formula & symmetry & system & theory & remark & result \\
\hline
Au$_{4}$Bi$_{2}$Sr$_{3}$ & Cmce & (010)-oriented surface & ML-RPBE & - & RPBE-calculated hydrogen adsorption energy ΔE_H* 0.08 eV \\
scandium disilicate (Sc$_{2}$Si$_{2}$O$_{7}$) & C2/m & Si–Sc exchange defect, charge: 0 & ML-r2SCAN & - & formation energy of a close antisite pair 3.80 eV \\
amorphous P91Si9 oxide & - & - & ML-r²SCAN with HSE06's shift & a learned potential made the glass; this method failed a lab check & predicted E$_{g}$ (Tauc) 7.28 eV \\
Al$_{2}$Os$_{4}$TaW & P4/mmm & - & ML-r2SCAN & - & room-temperature resistivity 24.8 μΩ·cm \\
a-SiO$_{2}$/a-HfO$_{2}$ interface with V–Ag oxide interlayer (cation ratio 75:25) & - & - & ML-r2SCAN & a learned potential made the glass; this method failed a lab check; the HfO2 is largely crystalline & threshold voltage shift -0.425 V \\
TiSe$_{2}$/1L-GeSe & - & - & ML-r²SCAN+rVV10 & - & work per unit area to rigidly separate the interface 0.34 J m-2 \\
amorphous Fe55Y17B14Ga14 & - & - & ML-r2SCAN & a learned potential made the glass & mass density ρ$_{m}$ 6.47 g/cm3 \\
Zr3Ta3Zn4Ga8 & P21/m & - & ML-r2SCAN & - & bulk modulus 135 GPa \\
amorphous SiO2/HfO2 with an oxide layer of 50% Be and 50% Th & - & - & ML-r2SCAN & a learned potential made the glass; this method failed a lab check; the HfO2 is largely crystalline & threshold voltage shift -0.206 V \\
Si–amorphous Lu$_{0.9}$Ca$_{0.1}$O$_{1.45}$ interface & - & - & ML-r²SCAN with hybrid band edges & a learned potential made the glass; this method failed a lab check & conduction band lineup (insulator measured from the semiconductor) 1.62 eV \\
interface of AlGaN (Al fraction 0.1875) with In$_{0.1875}$Al$_{0.0625}$Ga$_{0.75}$N, strained to GaN (0001) & - & - & ML-HSE06 with spin–orbit coupling & this method failed a lab check & conduction band lineup (second layer measured from the first layer) -0.66 eV \\
1L-WS$_{2}$–amorphous Ti$_{0.8}$Nd$_{0.2}$O$_{1.9}$ interface & - & - & ML-r²SCAN with hybrid band edges & a learned potential made the glass; this method failed a lab check; 4f levels left out & conduction band lineup (insulator measured from the semiconductor) 0.61 eV \\
lithium orthoniobate (Li$_{3}$NbO$_{4}$) & P2/c & evaluated at temperature T = 300 K & ML-r2SCAN & - & isotopically pure lattice thermal conductivity 3.11 W/(m·K) \\
BiCr$_{4}$Cs$_{5}$O$_{16}$ & C2/c & O vacancy & ML-HSE06 & further charges may be stable & (+1/0) level relative to the valence band maximum 3.41 eV \\
Hf3Te3N2 & Cmcm & - & ML-r²SCANh & - & static dielectric constant κ 19.4 \\
Au$_{3}$LiO$_{12}$Ta$_{4}$ & Pm & - & ML-r2SCAN & - & ΔE$_{f}$ -2.28 eV per atom \\